These calculated values have been blurred a little, so none is exact

m-HfO2, S–Zr complex (S(O)–Zr(Hf)); approximate HSE06 hybrid DFT; transition level above valence band (+2/0) 2.07 eV
cuprite Cu2O, vacancy–vacancy complex (V(Cu)–V(O)); approximate HSE06 hybrid DFT; transition level above valence band (0/-1) 0.92 eV
C in Fd-3m, Si on C's site next to a vacancy of C; approximate HSE06 hybrid DFT; transition level above valence band (+1/0) -0.4 eV
zinc-blende Si0.5Ge0.5 in F-43m, vacancy–vacancy complex (V(Ge)–V(Ge)), ordered alloy phase; approximate HSE06 hybrid DFT (remark: v_Ge–v_Ge(+1) can rearrange into a lower defect; v_Ge–v_Ge(0) can rearrange into a lower defect; at or just beyond a band edge in HSE06); transition level above valence band (+1/0) -0.44 eV
Ga1 N1, S–N complex (S(N)–N(i)); approximate HSE06 hybrid DFT (remark: the host may rearrange around S_N–N_i(+2)); transition level above valence band (+2/+1) 0.61 eV
cubic Sc2O3, Zr–vacancy complex (Zr(Sc)–V(Sc)); approximate HSE06 hybrid DFT (remark: the host may rearrange around Zr_Sc–v_Sc(+2); the host may rearrange around Zr_Sc–v_Sc(+1)); transition level above valence band (+2/+1) 0.75 eV
monoclinic ZrO2 in P21/c, Ca on Zr's site next to Sr on Zr's site; approximate HSE06 hybrid DFT (remark: the host may rearrange around Ca_Zr–Sr_Zr(+1); a lower state of Ca_Zr–Sr_Zr(+1) may be missing; the host may rearrange around Ca_Zr–Sr_Zr(0)); transition level above valence band (+1/0) 1.19 eV
Al1 N1, Hf–Ti complex (Hf(Al)–Ti(Al)); approximate HSE06 hybrid DFT; transition level above valence band (0/-1) 4.57 eV